ML-r²SCAN+rVV10 gives C2/m NbAs2(20-1) on P63/mcm Y5Si3(10-10) (remark: this method failed a lab check) an ideal work of separation of 2.78 J/m².

ML-r²SCAN+rVV10 with HSE06 band edges predicts that the tantalum nitride (110)/1L zirconium diselenide junction (remark: this method failed a lab check) has an n-type barrier height of 0.25 eV.